Surrogate-model predictions

* NbBO4 (110) [I4_1/amd] on CaGe2O5 (100) [P-1]: ML-predicted r2SCAN+rVV10 work of separation 1.02 J/m²
* FePt (101) [P4/mmm] on CaTe (100) [Fm-3m]: ML-predicted r2SCAN+rVV10 (remark: this method failed a lab check: work of separation) work of separation 1.23 J/m²
* P63/mmc Pr(0001) on C2221 Y3TaO7(110): ML-predicted r2SCAN+rVV10 (remark: this method failed a lab check: work of separation) work of separation 1.85 J/m²
* Cmcm TaB(111) on Pm-3m ScPt(110): ML-predicted r2SCAN+rVV10 work of separation 3.69 J/m²
* Im-3m Na(110) on Fm-3m KF(100): ML-predicted r2SCAN+rVV10 (remark: this method failed a lab check: work of separation) work of separation 0.17 J/m²
* Cr(110) on Li3PO4(010) (lithiophosphate structure): ML-predicted r2SCAN+rVV10 (remark: this method failed a lab check: a work of adhesion's change between two substrates) work of separation 1.01 J/m²
* CuTe (001) [Pmmn] on CdTe (100) [F-43m]: ML-predicted r2SCAN+rVV10 (remark: this method failed a lab check: work of separation) work of separation 0.24 J/m²
* ZrSi2 (001) [Cmcm] on SrO (100) [Fm-3m]: ML-predicted r2SCAN+rVV10 (remark: this method failed a lab check: work of separation) work of separation 1.23 J/m²
* Pd2Si (10-10) [P-62m] on Nb3Si2 (110) [P4/mbm]: ML-predicted r2SCAN+rVV10 work of separation 4.15 J/m²
* P63/mmc Cd(10-11) on Fddd Sc2Te3(001): ML-predicted r2SCAN+rVV10 (remark: this method failed a lab check: work of separation) work of separation 0.6 J/m²
* Sc (0001)/spinel-type ZnGa2O4 (001): ML-predicted r2SCAN+rVV10 (remark: this method failed a lab check: a work of adhesion's change between two substrates) work of separation 3.22 J/m²
* R-3m KTbS2(10-11) on P42/mnm TiO2(100): ML-predicted r2SCAN+rVV10 work of separation 0.4 J/m²
* PdCu3 (110) [Pm-3m] on BaAg2 (121) [Imma]: ML-predicted r2SCAN+rVV10 work of separation 2.29 J/m²
* P63/mcm Mn5Ge3(10-10) on Pnma CoB(001): ML-predicted r2SCAN+rVV10 work of separation 3.28 J/m²
* TiN (001)/scheelite-type LiYF4 (112): ML-predicted r2SCAN+rVV10 (remark: this method failed a lab check: a work of adhesion's change between two substrates) work of separation 1.02 J/m²
* AlNbO4 (20-1) [C2/m] on TlF3 (010) [Pnma]: ML-predicted r2SCAN+rVV10 work of separation 0.88 J/m²
* HfSi2 (001) [Cmcm] on GaSb (110) [F-43m]: ML-predicted r2SCAN+rVV10 (remark: this method failed a lab check: work of separation) work of separation 1.13 J/m²
* FeNi3 (111) [Pm-3m] on ZrO2 (111) [Fm-3m]: ML-predicted r2SCAN+rVV10 (remark: this method failed a lab check: work of separation) work of separation 1.25 J/m²
* CuMnAs (100) [P4/nmm] on ScS (100) [Fm-3m]: ML-predicted r2SCAN+rVV10 work of separation 1.27 J/m²
* Nb (100) [Im-3m] on NiSi (001) [Pnma]: ML-predicted r2SCAN+rVV10 work of separation 4.68 J/m²
* Fd-3m HfMo2(110) on Pnnm Zr2Se(100): ML-predicted r2SCAN+rVV10 work of separation 2.7 J/m²
* Ni3C (01-12) [R-3c] on Nb5Si3 (110) [I4/mcm]: ML-predicted r2SCAN+rVV10 work of separation 4.61 J/m²
* Ti (0001)/molybdite-type MoO3 (100): ML-predicted r2SCAN+rVV10 (remark: this method failed a lab check: a work of adhesion's change between two substrates) work of separation 4.89 J/m²
* Fm-3m Co2MnSn(100) on Fm-3m LaBi(100): ML-predicted r2SCAN+rVV10 work of separation 2.2 J/m²
* Ta (110) [Im-3m] on ZrB12 (110) [Fm-3m]: ML-predicted r2SCAN+rVV10 work of separation 5.51 J/m²
* ThN (100) [Fm-3m] on SrZrO3 (100) [Pm-3m]: ML-predicted r2SCAN+rVV10 (remark: this method failed a lab check: work of separation) work of separation 1.66 J/m²
* Pt3Sn(111) on MoB2(10−14) (rhombohedral MoB2 structure): ML-predicted r2SCAN+rVV10 (remark: this method has passed no lab check, and failed one on pairs that react) work of separation 3.45 J/m²
* CdUO4 (010) [Cmmm] on AgYTe2 (001) [P-42_1m]: ML-predicted r2SCAN+rVV10 work of separation 0.84 J/m²
* I-42m V3S(110) on Pm-3m TmIn3(110): ML-predicted r2SCAN+rVV10 work of separation 2.1 J/m²
* CuAu (101)/Ga2O3 (010) (β-gallia type): ML-predicted r2SCAN+rVV10 (remark: this method failed a lab check: a work of adhesion's change between two substrates) work of separation 1.44 J/m²
* Cr3C2 (001) [Pnma] on Zr2Si (101) [I4/mcm]: ML-predicted r2SCAN+rVV10 work of separation 4.15 J/m²
* SrHg (111) [Pm-3m] on GaS (0001) [P6_3/mmc]: ML-predicted r2SCAN+rVV10 (remark: this method failed a lab check: work of separation) work of separation 0.72 J/m²